Estimated by a model fitted to DFT

Crystal; System; Functional; Remark; Result
α-Al2O3; single Ta atom replacing Al paired with the Be-on-Al substitution at nearest-neighbour distance; estimated HSE06; -; binding energy (positive if they attract) (Be_Al(-1) + Ta_Al(-2) → Be_Al–Ta_Al(-3)) -0.37 eV
SiC; +2 state of N_i, 4H; surrogate r2SCAN; -; migration enthalpy 2.24 eV
monoclinic HfO2; strontium atom occupying a hafnium site next to interstitial sodium; ML-estimated HSE06; shallow levels aren't counted; transition level above valence band (+1/-1) 1.05 eV